A fitted model's guesses for real and hypothetical materials

## β-(Al0.375Ga0.625)2O3/β-Al0.5In0.5GaO3, strained to β-In0.5Ga1.5O3 (001)
an ML model of a dielectric-dependent hybrid with spin–orbit coupling results
remark: this method failed a lab check
conduction band lineup (second layer measured from the first layer): -0.46 eV

## SrZr0.5Sn0.5O3/K0.5Ag0.5Ta0.5Sb0.5O3, strained to LaAl0.75Sc0.25O3 (001)
an ML model of a dielectric-dependent hybrid with spin–orbit coupling results
remark: this method failed a lab check
conduction band lineup (second layer measured from the first layer): -1.63 eV

## β-Ga2O3/β-AlGaO3 on β-Al1.25Ga0.75O3(001)
an ML model of a dielectric-dependent hybrid with spin–orbit coupling results
remark: this method failed a lab check
conduction band lineup (second layer measured from the first layer): 1.03 eV

## SrZr0.25Ti0.75O3/CaHfO3, strained to GdScO3 (001)
an ML model of a dielectric-dependent hybrid with spin–orbit coupling results
remark: this method failed a lab check
conduction band lineup (second layer measured from the first layer): 2.59 eV

## PbHfO3/KNbO3, strained to Sr0.5Pb0.5HfO3 (001)
an ML model of a dielectric-dependent hybrid with spin–orbit coupling results
remark: this method failed a lab check
conduction band lineup (second layer measured from the first layer): -1.26 eV

## β-(Al0.75In0.25)2O3/β-(Al0.25Ga0.75)2O3, strained to β-Al0.25Ga1.75O3 (001)
an ML model of a dielectric-dependent hybrid with spin–orbit coupling results
remark: this method failed a lab check
conduction band lineup (second layer measured from the first layer): -0.39 eV

## CaSn0.75Ge0.25O3/La0.5Y0.5ScO3, strained to SrHfO3 (001)
an ML model of a dielectric-dependent hybrid with spin–orbit coupling results
remark: this method failed a lab check
conduction band lineup (second layer measured from the first layer): 2.66 eV

## β-Al0.75In0.25GaO3/β-(Al0.25Ga0.75)2O3, strained to β-Al0.5In0.5GaO3 (010)
an ML model of a dielectric-dependent hybrid with spin–orbit coupling results
remark: this method failed a lab check
conduction band lineup (second layer measured from the first layer): -0.08 eV

## β-(Al0.75Ga0.25)2O3/β-Ga2O3, strained to β-Al0.5Ga1.5O3 (−201)
an ML model of a dielectric-dependent hybrid with spin–orbit coupling results
remark: this method failed a lab check
conduction band lineup (second layer measured from the first layer): -1.25 eV

## SrZrO3/Sr0.5Pb0.5Zr0.5Sn0.5O3, strained to Ba0.5Sr0.5ZrO3 (001)
an ML model of a dielectric-dependent hybrid with spin–orbit coupling results
remark: this method failed a lab check
conduction band lineup (second layer measured from the first layer): -0.45 eV

## Ba0.5Pb0.5SnO3/K0.5Na0.5TaO3, strained to BaHf0.25Ti0.75O3 (001)
an ML model of a dielectric-dependent hybrid with spin–orbit coupling results
remark: this method failed a lab check
conduction band lineup (second layer measured from the first layer): 0.50 eV

## NaSbO3/SrSnO3, strained to SrSnO3 (001)
an ML model of a dielectric-dependent hybrid with spin–orbit coupling results
remark: this method failed a lab check
conduction band lineup (second layer measured from the first layer): 1.41 eV

## K0.5Na0.5NbO3/PbHfO3 on LaGa0.75Sc0.25O3(001)
an ML model of a dielectric-dependent hybrid with spin–orbit coupling results
remark: this method failed a lab check
conduction band lineup (second layer measured from the first layer): 0.99 eV

## β-Al0.5In0.25Ga1.25O3/β-Al1.5In0.5O3 on β-Al0.75Ga1.25O3(010)
an ML model of a dielectric-dependent hybrid with spin–orbit coupling results
remark: this method failed a lab check
conduction band lineup (second layer measured from the first layer): 0.57 eV

## β-Al0.25In0.25Ga1.5O3/β-Al1.5In0.25Ga0.25O3, strained to β-Al0.75In0.5Ga0.75O3 (010)
an ML model of a dielectric-dependent hybrid with spin–orbit coupling results
remark: this method failed a lab check
conduction band lineup (second layer measured from the first layer): 0.92 eV

## BaHf0.5Ti0.5O3/AgTaO3, strained to SrSn0.5Ti0.5O3 (001)
an ML model of a dielectric-dependent hybrid with spin–orbit coupling results
remark: this method failed a lab check
conduction band lineup (second layer measured from the first layer): -0.39 eV

## LaScO3/CaSnO3, strained to LSAT (001)
an ML model of a dielectric-dependent hybrid with spin–orbit coupling results
remark: this method failed a lab check
conduction band lineup (second layer measured from the first layer): -1.86 eV

## YAl0.25In0.75O3/Sr0.5Pb0.5TiO3, strained to BaSn0.5Ti0.5O3 (001)
an ML model of a dielectric-dependent hybrid with spin–orbit coupling results
remark: this method failed a lab check
conduction band lineup (second layer measured from the first layer): -1.62 eV

## KTa0.25Sb0.75O3/CaZrO3, strained to SrTiO3 (001)
an ML model of a dielectric-dependent hybrid with spin–orbit coupling results
remark: this method failed a lab check
conduction band lineup (second layer measured from the first layer): 3.20 eV

## Ba0.5Ca0.5SnO3/NaSbO3, strained to Ca0.5Pb0.5Zr0.5Hf0.5O3 (001)
an ML model of a dielectric-dependent hybrid with spin–orbit coupling results
remark: this method failed a lab check
conduction band lineup (second layer measured from the first layer): -1.22 eV

## β-Ga2O3/β-(Al0.75Ga0.25)2O3, strained to β-Ga2O3 (010)
an ML model of a dielectric-dependent hybrid with spin–orbit coupling results
remark: this method failed a lab check
conduction band lineup (second layer measured from the first layer): 1.46 eV

## PbHfO3/BaZrO3 on Ba0.5Pb0.5Hf0.25Sn0.75O3(001)
an ML model of a dielectric-dependent hybrid with spin–orbit coupling results
remark: this method failed a lab check
conduction band lineup (second layer measured from the first layer): 0.76 eV

## β-AlGaO3/β-Al0.25In0.25Ga1.5O3, strained to β-Al0.5In0.25Ga1.25O3 (001)
an ML model of a dielectric-dependent hybrid with spin–orbit coupling results
remark: this method failed a lab check
conduction band lineup (second layer measured from the first layer): -0.86 eV

## PbTiO3/CaTiO3, strained to BaSnO3 (001)
an ML model of a dielectric-dependent hybrid with spin–orbit coupling results
remark: this method failed a lab check
conduction band lineup (second layer measured from the first layer): 0.23 eV